Estimates, from a fitted model

For each compound: ML-estimated average volume per atom [Å³/atom]; ML-estimated energy of formation [eV/atom]; ML-estimated bulk modulus B [GPa]
TbBH3CCl3O = 16.79, -1.44, 17.9
LuCuO2 = 14.55, -2.62, 139
Ca$_{3}$Ge$_{16}$Ir$_{4}$ = 19.02, -0.39, 104
RbFTe = 28.3, -1.85, 21.5
Ba$_{3}$La$_{6}$MgMn$_{3}$S$_{16}$ = 24.1, -2.12, 59
CaNiAsO$_{4}$F (C2/c) = 11.95, -2.27, 98
Zr$_{8}$FeSn$_{3}$Se$_{7}$N$_{5}$ (P2$_{1}$2$_{1}$2$_{1}$) = 18.48, -1.37, 99
Ho$_{3}$ReO$_{8}$ = 12.37, -3.21, 157
ReHg$_{4}$C$_{3}$Br$_{4}$N$_{2}$ = 24.8, -0.04, 17.0
LaDyS$_{3}$ = 23.7, -2.40, 78
FeP$_{3}$Ag$_{3}$NO$_{9}$ = 12.92, -1.64, 70
LiZrCoH5NF4 = 9.22, -1.77, 46.3
Ca3MoO5Cl2 = 17.19, -2.79, 49.3
ErLaSnO5 = 14.18, -3.20, 147
Li$_{2}$Sr$_{2}$Fe$_{3}$F$_{14}$ = 13.15, -3.15, 55
Cs$_{2}$Li$_{14}$O$_{14}$Pr$_{3}$ = 12.08, -2.41, 74